Estimates, from a fitted model

Columns: ML-estimated bulk modulus B [GPa]; ML-estimated thermal conductivity λ [W/(m K)]; ML-estimated Debye temperature [K]
TlZn2O2 | 69 3.57 220
Nb0.1Gd0.9Si | 90 5.6 350
Pd0.6Au0.4 | 183 79 230
TbTlS2 | 48.2 1.30 210
Mn71Si29 | 152 4.91 490
Ba5HAs3 | 32.4 0.96 180
Rb4Si24 | 82 12.5 450
Na4Ag2H4SO4 | 31.1 1.15 270
YCr4P12 (Im-3) | 128 5.7 590
FeSb2N4 | 63 6.5 300
Tb6S23Ge | 48.8 1.76 270
In2Sb8Sn3Zn3 | 50 2.39 230
ZrRh2 | 205 12.5 330
CeHfS3F | 78 1.46 280
SrRu5O11 (Pnma) | 189 3.91 460
As2O | 22.7 5.2 240
Ca6Cs2Nb2Re2O19 | 78 1.21 370
V0.8Ru1.2 | 258 15.6 410
KCr(SiO3)2 | 105 4.14 610
In0.75Fe2Ir0.25 | 131 10.4 280
In6FeTe2 (P-62m) | 49.3 5.1 180
FeI | 22.4 2.17 150
CoReRuSe | 181 10.6 290
Cs6Cu2Ge3O11 | 40.4 1.54 230
Ni2Ge | 178 22.0 340
Ga2.8957Co0.0292Ca0.081In0.069Al1.9Si3O12 | 155 4.16 640
LiC3O3 | 30.1 3.78 380
PdCl (F-43m) | 41.9 9.4 170
Co3B2 | 251 20.5 590
Sc6S11 | 69 4.12 400
V0.94Mo0.06O2 (P4_2/mnm) | 218 4.14 650
V3O4 | 187 6.7 600